Surrogate-model predictions

Q: What does surrogate r2SCAN+rVV10 give for the BaO(110)/NiAl(110) interface (remark: this method failed a lab check: a work of adhesion's change between two substrates)?
A: The work of separation W_sep is 1.3 J m-2.

Task: estimate the surrogate r2SCAN+rVV10 result for a Cmcm Zr3AlN(010)/Fm-3m NaF(100) junction (remark: this method failed a lab check: work of separation).
Answer: work of separation W_sep 0.8 J m-2

Task: estimate the surrogate r2SCAN+rVV10 result for an I4/mmm WSi2(101)/Im-3m Li(111) junction.
Answer: work of separation W_sep 2.5 J m-2

Q: What does surrogate r2SCAN+rVV10 give for an I41md TaAs(103)/Pnma CsPbBr3(010) junction (remark: this method failed a lab check: work of separation)?
A: The work of separation W_sep is 0.6 J m-2.

Q: What does surrogate r2SCAN+rVV10 give for a Pmc21 ScAlN2(010) [wurtzite (10-10)]/R-3c GaF3(01-12) junction?
A: The work of separation W_sep is 1.3 J m-2.

Q: What does surrogate r2SCAN+rVV10 give for a Fd-3m ZnGa2O4(110)/C2/m BaBiO3(10-1) junction?
A: The work of separation W_sep is 1.6 J m-2.

Q: What does surrogate r2SCAN+rVV10 give for a P6/mmm YSi2(11-20)/F-43m GaAs(111)B junction (remark: this method failed a lab check: work of separation)?
A: The work of separation W_sep is 1.4 J m-2.

Q: What does surrogate r2SCAN+rVV10 give for a Pm-3n Nb3Ge(100)/R-3m NaN3(01-12) junction (remark: this method failed a lab check: work of separation)?
A: The work of separation W_sep is 1 J m-2.

Q: What does surrogate r2SCAN+rVV10 give for a P4/nmm HfSiS(001)/Im-3m V(111) junction?
A: The work of separation W_sep is 2.4 J m-2.

Task: estimate the surrogate r2SCAN+rVV10 result for a Fm-3m NbN(100)/P4/mmm FeNi(001) junction.
Answer: work of separation W_sep 2.9 J m-2

Q: What does surrogate r2SCAN+rVV10 give for a Pnma GeS(100)/P63mc BeO(10-10) junction?
A: The work of separation W_sep is 0.5 J m-2.

Q: What does surrogate r2SCAN+rVV10 give for a P63/mmc Ho(10-10)/I4/mmm Ba3In2O6(001) junction (remark: this method failed a lab check: work of separation)?
A: The work of separation W_sep is 2.2 J m-2.